Estimates, from a fitted model

ML-estimated elastic constant C11 [GPa]:
Kr₀.₉₅Zr₀.₀₅ is 6.3
MnSi₂ (manganese disilicide) is 330
Ho₂Ti₂S₇ is 130
BaLi₂FeV₂O₈ is 140
Er₀.₃Y₀.₇Si₁.₆₇ is 160
K5Eu3Al2H20 is 46
Ba₃In₃Ga₂Sb₃P₄ is 80
Zn₄Fe₄SiO₁₂ is 240
Ba6Fe7.75Zn0.25S15 is 78
Ho0.3Er0.7 is 80
Sb0.98Bi0.02 is 90
tetragonal Al₃Rh (I4/mmm, tetragonal) is 250
Co₀.₉₇Ni₀.₀₃O₂H₂ is 130
BaZn2GaSb3 is 76
Pt₀.₂Mn₀.₈ is 160
Sc₂Se₃ (scandium sesquiselenide) is 100
Pd₃Si is 250
C₀.₃N₀.₇ is 22
Re₃Te₇ is 80
Eu₄As₂S is 100
Pt₀.₉₅Mn₀.₀₅ is 330
Sr₀.₄Eu₀.₆Cl₂ is 60
CsDy₂I₇ is 25
EuTi₀.₉₅Sb₀.₀₅O₃ is 310